Surrogate-model predictions

surrogate HSE06 predicts that one Te atom in place of a host O atom and F at a site normally held by O on neighbouring sites in C-type Y2O3 (remark: shallow levels aren't counted) has a ε(+5/+3) − E_V of 0.43 eV.
surrogate HSE06 gives C in place of one Ti atom paired with a La atom occupying a Sr site in tetragonal SrTiO3 (remark: shallow levels aren't counted) an energy of the +2/+1 transition above the valence band top of 0.47 eV.
ML-HSE06 predicts that C on O's site next to Na on Mg's site in rock-salt MgO (remark: shallow levels aren't counted) has a ε(+3/+2) above the valence band maximum of 2.1 eV.
ML-HSE06 gives an Al_Cu substitution next to lithium in place of one copper atom in Cu2O (Pn-3m) (remark: shallow levels aren't counted) a thermodynamic charge transition level (+1/0) from the valence band of 1.44 eV.
ML-estimated HSE06 predicts that Li at a Mo site next to Ti at a Mo site in bulk 2H-MoS2 (remark: shallow levels aren't counted) has a ε(-2/-3) − E_V of 1.18 eV.
estimated HSE06 gives In on Zr's site next to Lu on Zr's site in HfZrO4 (Pc) (an ordered alloy) (remark: shallow levels aren't counted) a +1/0 level, VBM-referenced of 0.51 eV.
surrogate HSE06 gives a complex of an Al atom occupying a La site and a Nb_La substitution in A-type La2O3 (remark: shallow levels aren't counted) a thermodynamic -1/-2 level above the valence band of 4.95 eV.
ML-predicted HSE06 gives Fe on the Al sublattice next to Nb on the Al sublattice in α-Al2O3 (remark: shallow levels aren't counted) a position of the -1/-2 level above the VBM of 7.15 eV.
ML-HSE06 predicts that one C atom in place of a host Si atom adjacent to Lu on the Si sublattice in silicon (remark: shallow levels aren't counted) has a 0/-1 thermodynamic level (from VBM) of 0.49 eV.
estimated HSE06 predicts that the Ba-on-In substitution in the first coordination shell of a single As atom replacing In in ZB InP (remark: shallow levels aren't counted) has a thermodynamic 0/-1 level above the valence band of 1.12 eV.
ML-predicted HSE06 gives the C_Se-V_Se pair in 2H-WSe2 (P63/mmc) (remark: shallow levels aren't counted) a E(0/-1) − E_VBM of 0.84 eV.
ML-HSE06 predicts that B on Ga's site next to Si on N's site in wurtzite GaN (remark: shallow levels aren't counted) has a ε(+5/+4) − E_V of 0.2 eV.
ML-HSE06 gives Ta on the Ga sublattice in the first coordination shell of a single Sc atom replacing Ga in zinc-blende GaP (remark: shallow levels aren't counted) a transition level above valence band (+1/0) of 1.29 eV.
ML-estimated HSE06 gives the Nb_Zn-V_O complex in crystalline InGaZnO4, with Ga and Zn ordered in rows (remark: shallow levels aren't counted) a +2/+1 level, VBM-referenced of 2.61 eV.
estimated HSE06 gives F on As's site next to Zr on B's site in zinc-blende BAs (remark: shallow levels aren't counted) a ε(0/-1) above the valence band maximum of 1.09 eV.
ML-HSE06 gives the Cl_N-Ta_B pair in bulk hexagonal BN (remark: shallow levels aren't counted) a thermodynamic charge transition level (0/-1) from the valence band of 4.4 eV.